Estimates, from a fitted model

# ML-estimated P-wave velocity [km s⁻¹]
Ti2AlC0.54N0.46 | 8.7
Gd0.9Al0.1 | 3.01
Mn2O4Ru | 6.0
ordered BaHf0.5Zr0.5N2 | 4.94
LuNi0.69Co0.31Sb | 4.41
FeS3Si [Pbca, #61] | 4.88
Mg0.08Fe0.18Al1.791V0.199Zn0.74O4 | 8.6
Ba3Cr2O12Si3 | 6.0
AgAlHg2Se4 | 3.26
AgCdInS3 | 4.04
CuBiMoO | 3.62
Ca3AlCN | 6.9
Y0.2Ga0.8N | 6.9
InRbTe2 [I-42d, #122] | 2.48
Mg2O4Pb | 5.8
Br4Pt | 2.16
As4STe2 | 3.18
Ti2CoSb2 | 5.1
GaP3Zn3 | 5.5
Fe3NiRh4 [P4/mmm, #123] | 5.5
K8Zn16.18Cu1.82Sb28 | 3.40
Ni3S | 5.4
Ba0.92Ni4Sb7.2Sn4.8 | 4.27
Sr0.92Ni4Sb10.9Si1.1 | 4.32